Machine-learning estimates, not calculations

## monoclinic MoO2 (10-1) grown on hexagonal BeO (0001)A
ML-r2SCAN+rVV10 results
remark: this method failed a lab check: work of separation
W_sep: 3.78 J m⁻²

## Fm-3m Rh(110) on Pm-3n Nb3Te(111)
ML-r2SCAN+rVV10 results
W_sep: 5.73 J m⁻²

## MoN (10−11)–Ir (001) interface
ML-r2SCAN+rVV10 results
remark: this method has passed no lab check, and failed one on pairs that react
W_sep: 4.57 J m⁻²

## P63/mmc Ho(10-10) on Pm-3m SrHg(110)
ML-r2SCAN+rVV10 results
W_sep: 1.71 J m⁻²